Please note that all values here are machine-learned estimates of the indicated method's results, not actual calculations or measurements. Some random noise has been added.

Using surrogate HSE06, we find that the pairing energy (isolated neutral defects minus neutral pair, positive if bound) for the 1NN complex of the Zr-on-Al substitution with the Ti_i defect in θ-Al2O3 is 0.4 eV.
The pair binding energy obtained with surrogate HSE06 for the nearest-neighbour pair of an extra Cr atom between lattice sites and a single Ge atom replacing Ga in crystalline InGaZnO4, with Ga and Zn ordered in rows (remark: all defects neutral) is -0.3 eV.
According to surrogate HSE06, the defect-pair binding energy for a single Pt interstitial with Ga substituting for Al as its nearest neighbour in Al2O3 (R-3c) (remark: all defects neutral) equals 1.4 eV.
Turning to Bi occupying one Al site adjacent to the Pt interstitial in Al2O3 (R-3c), the surrogate HSE06 binding energy (neutral pair relative to its separate neutral parts, positive if bound) amounts to about 1.65 eV.
The table lists the surrogate HSE06 pair dissociation energy (energy needed to split the neutral pair into isolated neutral defects) for Sb on the O sublattice paired with the Te-on-O substitution at nearest-neighbour distance in SnO (P4/nmm) as about -0.1 eV.
Modelling a complex of a single C atom replacing Sb and N on the Sb sublattice at nearest-neighbour separation in zinc-blende GaSb with surrogate HSE06, one finds that the pair binding energy (energy of the isolated neutral defects minus that of the neutral pair) is 0.46 eV.
Within surrogate HSE06, the defect-pair binding energy for a defect pair in monolayer MoSe2 with a vacant Se site next to Pd on the Mo sublattice (remark: all defects neutral) comes to 2.11 eV.
In the surrogate HSE06 description of a single Sb atom replacing Ti in the first coordination shell of a single H interstitial in anatase TiO2, the neutral complex binding energy is 0.77 eV.
Density functional theory with surrogate HSE06 puts the binding energy (drop in energy from two distant neutral defects to one neutral pair) for F at a site normally held by As in the first coordination shell of Si substituting for As in In0.5Ga0.5As, with In and Ga in alternate (001) planes (the real alloy is mostly random) at about 0.6 eV.
